Estimates, from a fitted model

For each compound: ML-estimated shear modulus [GPa]; ML-estimated heat conductivity [W/(m K)]; ML-estimated average volume per atom [Å³]; ML-estimated compression modulus [gigapascals]; ML-estimated Debye temperature [K]
Gd2LiICl6 | 12 0.86 25.8 30.4 195
Sc₂P₃ | 64 9.9 17.51 96 495
AgH | 19 3.47 11.25 55 233
LuAs₀.₀₅P₀.₉₅O₄ | 72 8.1 11.57 170 487
Ca₂DyTaO₆ | 80 2.36 13.13 150 464
LaCd₆Sb₅ | 20 1.10 28.7 46.7 183
MnZn(SiO₃)₂ | 60 3.74 10.98 113 544
HfPbSe₃ | 19 0.84 26.3 34.5 169